Read every value below as a machine-learned estimate of what the stated method would give, not as a calculation or measurement. Some random noise has been added.

Within the ML-estimated DFT (r2SCAN) approximation, the relaxed work of separation (impurity left on the energetically preferred surface) for the In(101)/TiSi(210) boundary decorated with an amount of carbon equivalent to 1/2 ML (remark: not checked against measurements) takes the value 0.9 J m-2.
This section concerns the Al3Sc(111)/4H-structured SiC(11-20) boundary decorated with 0.31 ML of boron (remark: this method failed its lab check), whose work of separation (relaxed, with the impurity staying on whichever surface gives the lower energy) in ML-estimated r2SCAN+rVV10 is 2.98 J m-2.
Next is the Au(111)-on-TaSi2(10-11) interface carrying 6.3e14 boron atoms per square centimetre (remark: not checked against measurements), where ML-estimated DFT (r2SCAN) puts the interfacial work of separation (both surfaces relaxed, impurity retained by the one that binds it more strongly) at about 1.55 J m-2.
At the ML-estimated hybrid DFT (HSE06) level, the binding energy (positive if they attract) (between neutral defects) for the Zr_{C}-N_{i} complex in diamond (carbon) is 2.3 eV.
Question: For an extra scandium atom between lattice sites at the interface that SiGe(001) forms with Pt (fcc) (remark: an idealized interface), what is the solute segregation energy (energy with the dopant at its preferred interface site less that with it in the semiconductor) in ML-estimated DFT (r2SCAN)? Answer: -3.41 eV.
Going by ML-estimated hybrid DFT (HSE06), the binding energy E_b (> 0 is attractive) for neutral defects for a nearest-neighbor N(Te)–Ru(i) pair in zinc telluride (ZnTe) should be 1.9 eV.
The ML-estimated hybrid DFT (HSE06) functional places the association energy for neutral pair from neutral constituents (positive means attraction) for the zinc self-interstitial adjacent to a vanadium-on-gallium substitution in IGZO (#10, modeled as an ordered alloy) at -0.70 eV.
For Ag(111) bonded to rutile-structured TiO2(110) with 0.19 ML of hydrogen in between (remark: this method failed a lab check: a work of adhesion's change between two substrates), the relaxed separation work expected from ML-estimated r2SCAN+rVV10 is 0.86 J m-2.
The predicted relaxed film-substrate work of separation for Rh(111) in contact with corundum-structured Al2O3(0001) across an interface containing 2.6e14 atoms/cm² of phosphorus (remark: not checked against measurements), using ML-estimated DFT (r2SCAN), is 0.7 J m-2.
Evaluating the binding energy (positive if they attract) (between neutral defects) for Bi on S's site next to O on S's site in 2H-WS2 (P63/mmc) with ML-estimated hybrid DFT (HSE06) gives -0.2 eV.
